Task: estimate the ML-HSE06 hybrid DFT result for Cu2 O4 Se1(001) [Fddd] (from the bulk band edges).
Answer: ionization potential 6.55 eV

Q: What does ML-r2SCAN+rVV10 give for amorphous Si31As14Te55 (remark: a learned potential made the glass)?
A: The Young's modulus is 19.1 GPa.

Task: estimate the ML-r2SCAN+rVV10 result for MgLa2O4 [C2/c].
Answer: estimated band gap 4.05 eV

Q: What does ML-r2SCAN+D3 give for amorphous Ge40Si18Se34S8 (remark: a learned potential made the glass)?
A: The estimated gap without tail states is 1.43 eV.

Q: What does ML-r2SCAN meta-GGA give for TiIrSb [I4/mmm]?
A: The plasma frequency is 2.34 eV.

Q: What does ML-r2SCAN+U+rVV10 give for Mg3Sc3Ga7Ni4O22 [P1]?
A: The shear modulus is 83 GPa.

Q: What does an ML model of a dielectric-dependent hybrid with spin–orbit coupling give for SrHf0.5Ti0.5O3/Sr0.5Pb0.5TiO3 on BaZr0.25Ti0.75O3(001) (remark: this method failed a lab check)?
A: The hole barrier from the first layer into the second is -1.16 eV.

Task: estimate the ML-r2SCAN meta-GGA result for Au10 Cu5 Sc3 [P6/mmm].
Answer: plasma frequency 4.36 eV

Q: What does ML-r2SCAN+rVV10 give for amorphous 53La2O3-47Al2O3 (mol%) (remark: a learned potential made the glass)?
A: The density is 5.05 g/cm³.

Q: What does ML-r2SCAN+rVV10 give for Ge1 P2 Pd2 Se1 [P-1] (remark: without LO-TO splitting)?
A: The highest zone-center phonon is 422 cm-1.

Task: estimate the ML-r2SCAN meta-GGA result for dinickel germanide(210) [Pnma].
Answer: adsorption energy of H2O by r2SCAN -0.47 eV

Q: What does ML-r2SCAN with HSE06 band edges give for substitutional magnesium on the copper site in Cu2 Hg1 S2 Si1 Te2 [C2] (remark: further charges may be stable)?
A: The transition level above valence band (+1/0) is 1.04 eV.